formula, symmetry, case, functional, remark, result
Os(0001) on SrF2(110) (fluorite structure), -, -, ML-r²SCAN+rVV10 with HSE06 band edges, -, electron barrier height 4.16 eV
CuHgGaTe3, "P2221, orthorhombic", temperature: 300, ML-DFT-r2SCAN, -, "Tr(κL)/3 of the isotopically pure material at 300 K (BTE, r2SCAN functional) 1.32 W m-1 K-1"
DyCu2GeC, "Cmcm, orthorhombic", -, ML-DFT-r2SCAN, 4f levels left out, predicted band gap 0.00 eV
Sc4InPdAl2, "I-43m, cubic", -, ML-DFT-r2SCAN, -, predicted band gap 0.00 eV
stannous telluride, "P-6m2, hexagonal", (11-20) slab, ML-DFT-r2SCAN, -, energy of hydrogen adsorption with the regularized-restored SCAN (r²SCAN) functional 0.88 eV
Ac3CoS2, I4/mmm, (110) surface, ML-DFT-r2SCAN, -, surface energy 0.58 J/m2
Nb2Se9 (001) with a Dy (10-10) overlayer, -, -, ML-r²SCAN+rVV10 with HSE06 band edges, this method failed a lab check; 4f levels left out, electron barrier height 0.44 eV
IrNi3In2Bi, C2, -, ML-DFT-PBEsol, -, bulk elastic modulus 137 GPa
Sr2CuAl, R3m, -, ML-r²SCAN+rVV10, -, modulus of rigidity 7.8 GPa
InY5N6, C2/m, -, ML-DFT-r2SCAN, -, static dielectric constant 79
YGaTeO6, "P-31c, trigonal", (10-12) slab, ML-DFT-r2SCAN, -, IP 6.72 eV
CsRbHfO3, P21, -, ML-r²SCAN+rVV10, -, modulus of rigidity 17.1 GPa
MnPO3Br homobilayer, -, -, ML-r²SCAN+rVV10, this method failed a lab check, separation work 0.249 J/m2
Ir2As, "Fm-3m, cubic", -, ML-DFT-PBEsol, -, predicted band gap 0.00 eV
Be4Se3S, P63mc, "Be vacancy, in the growth that favours it most", ML-r²SCAN with HSE06 band edges, further charges may be stable, defect formation enthalpy with the Fermi energy at midgap 0.56 eV
C41H35FeNP2, P1, -, ML-r²SCAN+rVV10, -, bulk elastic modulus 12.1 GPa
Cu6NbWTe8, P-4m2, -, ML-r²SCAN+rVV10, -, bulk elastic modulus 35.5 GPa
beryllium selenide, "P63mc, hexagonal", at T = 300 K, ML-DFT-r2SCAN, -, phonon thermal conductivity of the isotopically pure crystal 139 W m-1 K-1
Lu2In2Te3Se, "R3m, rhombohedral", -, ML-DFT-HSE06, -, predicted band gap 0.44 eV
amorphous Ni72W17Sr11, -, -, ML-DFT-r2SCAN, a learned potential made the glass, density 9.73 g cm⁻³
Ca21Eu3Si16Ge16, R-3m, (0001) surface, ML-RPBE, -, RPBE ΔE_ads(*H) -0.24 eV
"amorphous TeO2-MgO-B2O3 (26.4 mol% MgO and 9.9 mol% B2O3, balance TeO2)", -, -, ML-r²SCAN+rVV10, a learned potential made the glass, per-atom formation energy -1.68 eV per atom
Hf6SiSn5O22, "P21/c, monoclinic", -, "ML-r²SCAN, quasi-harmonic to first order", -, r²SCAN orientation-averaged coefficient of linear thermal expansion at 300 K 3.9 ppm/°C
AlP (100)/Si2N2O (110) interface, -, -, ML-r²SCAN+rVV10 with HSE06 band edges, -, VBM of the film relative to the substrate 1.52 eV